In place of calculations or measurements, all entries below give a machine-learned model's estimate of what the named method would yield. Some random noise has been added.

Next is the Mn-Mn pair (Mn_Cu–Mn_i) in cuprite dicopper oxide, where estimated HSE06 puts the complex binding energy for neutral defects (positive if bound) at 2.8 eV.
Q: What is the estimated HSE06 binding energy Eb (neutral pair from neutral constituents, positive if bound) for the S_i-O_i associate in wurtzite GaN (P63mc)? A: about 1.5 eV.
What does estimated HSE06 give for the binding energy Eb (> 0 is attractive) for neutral pair from neutral constituents of interstitial Cr next to interstitial Ru in zinc-blende GaSb (F-43m)? 2.3 eV.
Estimated HSE06 binding energy (positive if they attract) (between neutral defects) for F on C's site next to interstitial Zr in 3C-SiC (F-43m): 4.3 eV.
